| Formula | Symmetry | Case | Functional | Remark | Result |
|---|---|---|---|---|---|
| amorphous Sb43Sn29Zn28 oxide | - | - | ML-r2SCAN+rVV10 | a learned potential made the glass | material density 6.14 g/cm³ |
| (100)-oriented CaMnSiS₄ surface | C2/c, monoclinic | - | ML-r2SCAN+rVV10 | - | surface energy per unit area 0.52 J m-2 |
| Al0.0625Ga0.9375As/ZnSe on Ge(110) | - | - | ML-HSE06+SOC | this method failed a lab check | ΔE_v (Al₀.₀₆₂₅Ga₀.₉₃₇₅As relative to ZnSe) 0.94 eV |
| AlV(GaO3)2 | R-3 | - | ML-r2SCAN+U | - | enthalpy of formation -2.54 eV per atom |
| amorphous Si₀.₆₄Y₀.₁₈Ta₀.₁₈Ox | - | - | ML-r2SCAN | a learned potential made the glass | formation energy per atom -3.06 eV per atom |
| Ta₄GeC₂P | P-6m2, hexagonal | - | ML-r2SCAN | - | modulus of elasticity in shear 127 GPa |
| Al₂TeSe₄ | P4/m, tetragonal | - | ML-HSEsol | - | estimated E_gap 2.31 eV |
| amorphous Ag–Ge–Te (50 at.% Ag, 24 at.% Ge and 26 at.% Te) | - | - | ML-r2SCAN+rVV10 | a learned potential made the glass | formation energy per atom 0.12 eV per atom |
| Ti₃Mg₃RhVZn | P-6, hexagonal | - | ML-r2SCAN | - | modulus of elasticity in shear 42.5 GPa |
| RbSc₃Cr₂O₈(OH)₆ | C2/c, monoclinic | - | ML-r2SCAN | - | static dielectric constant ε_0 9.5 |
| Cs6PuAmF16 | P41212 | (110) surface, from the bulk band edges | ML-HSE06 | - | ionization potential 7.17 eV |
| amorphous Si51Al30Ta13Y6 oxide | - | - | ML-r2SCAN | a learned potential made the glass | estimated bandgap with tail states 4.03 eV |